Crystal; Symmetry; Functional; Result
(01-12) Bi6CaS4 surface; P-3m1; ML-r²SCAN; work function φ 4.1 eV
MoS7F48; Im-3m; ML-r²SCAN; ΔE_f -2.0 eV per atom